# Machine-learning estimates for real and hypothetical materials (not first-principles results)

## Na2FeCu3SnGe3 (P-4m2)
ML-r2SCAN results
formation energy: -0.03 eV per atom

## N₅Pd₃ (Immm), (114) facet
an ML model of the study of adsorption in HSE06 (starting from r2SCAN+rVV10's structures) results
adsorption energy of O by HSE06: 1.47 eV

## Zr-Si-Ni-B metallic glass (19 at.% Si, 14 at.% Ni and 7 at.% B, balance Zr)
ML-r2SCAN results
remark: a learned potential made the glass
formation energy: -0.44 eV/atom

## NbS₂Br₂ (C2/m), (001) facet
ML-r2SCAN+rVV10 results
ionization potential: 5.75 eV

## Zn₂Cr₁₂H₉IrO₂₄ (P4̄)
ML-HSE06 results
estimated band gap: 2.70 eV

## IrRuMgO₆ (P3̄1c), (21̄1̄2) facet
ML-r2SCAN results
adsorption energy of O by r2SCAN: 2.08 eV

## Ag2Hf(SeO3)2F2 (Cmce), (010) surface, from the bulk band edges
ML-HSE06 results
ionization potential: 6.05 eV

## Ag₂SrP₄O₁₂ (P4/nbm)
ML-r2SCAN and HSE06 results
static dielectric constant: 7.2

## GaN with an a-Ta₂Ti₂S₉ overlayer
ML-r2SCAN with hybrid band edges results
remark: a learned potential made the glass; this method failed a lab check
electron barrier: 0.72 eV

## film of Mg₃NF₃ (100) on monoclinic BiVO₄ (010)
ML-r2SCAN+rVV10 with HSE06 band edges results
valence offset (film less substrate): 0.59 eV

## amorphous zinc indium tungsten oxide (Zn₀.₆₄In₀.₂₅W₀.₁₁O₁.₃₄₅)
ML-r2SCAN results
remark: a learned potential made the glass
static dielectric constant: 15.6

## amorphous Al61La33Ti6 oxide
ML-r2SCAN results
remark: a learned potential made the glass
static dielectric constant: 14.8

## CsSe₃S₃ (P1)
ML-HSE06 results
electronic permittivity: 4.82

## GaCdAsS (R3m), As(S) center
ML-r2SCAN with HSE06 band edges results
remark: further charges may be stable
transition level above valence band (0/-1): 0.25 eV

## CaAl2SnO6 (R3)
ML-r2SCAN results
bulk modulus: 186 GPa

## Sc3PoTe (P4/nmm), (101) surface
ML-r2SCAN+rVV10 results
surface energy: 0.81 J/m²